Output of a DFT surrogate for possibly hypothetical materials (not calculations):

Task: estimate the ML-hybrid DFT (HSE06) result for a cobalt substitutional on oxygen in monoclinic WAlO$_4$ [#12] (remark: further charges may be stable).
Answer: (+1/0) thermodynamic transition level above the valence band edge 1.50 eV

Task: estimate the ML-DD-RSH-CAM result for interstitial Ge in CaGe7N10 [Pc] (remark: further charges may be stable).
Answer: (+1/0) thermodynamic transition level above the valence band edge 3.75 eV

Q: What does ML-r²SCAN with HSE06 band edges give for a missing arsenic atom in hexagonal LiNa$_2$As [#194] (remark: further charges may be stable)?
A: The (+1/0) thermodynamic transition level above the valence band edge is 1.24 eV.

Task: estimate the ML-r²SCAN with HSE06 band edges result for a fluorine substitutional on oxygen in hexagonal InYO$_3$ [#185] (remark: further charges may be stable).
Answer: (+1/0) thermodynamic transition level above the valence band edge 3.49 eV

Q: What does ML-DD-RSH-CAM give for a hydrogen interstitial defect in tetragonal TbSF [#129] (remark: further charges may be stable; 4f levels left out)?
A: The (+1/0) thermodynamic transition level above the valence band edge is 2.58 eV.

Q: What does ML-r²SCAN with HSE06 band edges give for Al on Mg's site in MgCN2 [I-42d] (remark: further charges may be stable)?
A: The (+1/0) thermodynamic transition level above the valence band edge is 3.94 eV.

Task: estimate the ML-r²SCAN with HSE06 band edges result for an indium substitutional on bismuth in cubic Bi$_2$C$_3$O$_9$ [#199] (remark: further charges may be stable).
Answer: (+1/0) thermodynamic transition level above the valence band edge 1.18 eV

Q: What does ML-r²SCAN with HSE06 band edges give for a missing oxygen atom in triclinic Bi$_9$SnGd$_3$Sr$_2$O$_{22}$ [#2] (remark: further charges may be stable)?
A: The (+1/0) thermodynamic transition level above the valence band edge is 2.46 eV.

Q: What does ML-DD-RSH-CAM give for a niobium substitutional on titanium in rhombohedral TiBaF$_6$ [#166] (remark: further charges may be stable)?
A: The (+1/0) thermodynamic transition level above the valence band edge is 7.24 eV.

Q: What does ML-r²SCAN+rVV10 with HSE06 band edges give for S vacancy in CdAl2S4 [R-3m] (remark: further charges may be stable)?
A: The (+1/0) thermodynamic transition level above the valence band edge is 0.99 eV.

Task: estimate the ML-r²SCAN with HSE06 band edges result for an aluminum substitutional on zinc in tetragonal Sn$_2$ZnBeAs$_4$ [#121] (remark: further charges may be stable).
Answer: (+1/0) thermodynamic transition level above the valence band edge 0.83 eV

Q: What does ML-hybrid DFT (HSE06) give for Se on Zn's site in ZnIn2Se4 [I-4] (remark: further charges may be stable)?
A: The (+1/0) thermodynamic transition level above the valence band edge is 0.56 eV.